1. BiSc0.5Lu0.5O3/KTaO3 heterostructure (substrate: La0.5Bi0.5GaO3(001)): an ML model of a dielectric-dependent hybrid + SOC (remark: this method failed a lab check) band offset VBM(BiSc0.5Lu0.5O3) − VBM(KTaO3) 1.22 eV